Estimated by a model fitted to DFT

With ML-r²SCAN+rVV10, we obtain for hexagonal Mg(0001)/trigonal Ni₂In₃(10-10) a work of separation of 2.02 J/m².